Machine-learning estimates, not calculations

formula  space group  system  theory  result
monoclinic ZrO2  -  nearest-neighbour pair of one Cd atom in place of a host Zr atom and Sc on the Zr sublattice  ML-HSE06  association energy for Cd_Zr(0) + Sc_Zr(-1) → Cd_Zr–Sc_Zr(-1) 0.46 eV
monoclinic HfO2  P21/c  substitutional Nb on the Hf sublattice next to a Li atom at an interstitial site  ML-HSE06  pair binding energy at total charge 0 0.54 eV